{"compound": "ML MoSSe (Se side down)/Mo(110)", "method": "ML-r2SCAN+rVV10", "work per unit area to rigidly separate the interface [J/m2]": 1.60}